# Values estimated by a neural network for possibly hypothetical materials

[ML-r²SCAN] HgZnS2 in Cm: largest longitudinal e = 0.49 C/m²
[ML-r²SCAN+rVV10 shifted to the HSE06 gap] KEu2I5 in P21/c: efficiency of an ideal solar cell 0.5 μm thick by direct absorption = 0.8 %
[ML-r²SCAN+rVV10 shifted to the HSE06 gap] Bi4SiTe7 in P-3m1: efficiency of an ideal solar cell 0.5 μm thick by direct absorption = 22.5 %
[ML-r²SCAN+rVV10 and r²SCAN] MgSnSb2 in I-42d: hole Frohlich coupling = 0.127
[ML-r²SCAN] VNiAs in Pnma: vibrational free energy (298 K) = -5 meV/atom
[ML-r²SCAN] LaCo2Si2 in I4/mmm: volume = 16.2 Å³ per atom
[ML-HSE06] (11-20)-oriented Ho3AgSiS7 surface in P63, from the bulk band edges (remark: 4f levels left out): electron affinity = 2.63 eV
[ML-r²SCAN] YTa8NbV10 in P4/mmm: density = 10.7 g/cm³